Properties predicted by machine learning for materials that may not exist.

When AgMoSi2 [P2_1/m, no. 11] is calculated with ML-r2SCAN, the elastic constant (C44) is 77.3 GPa.
When C2H5N2Cl [Cmc2_1, no. 36] is calculated with ML-r2SCAN+rVV10, the elastic constant (C44) is 5.2 GPa.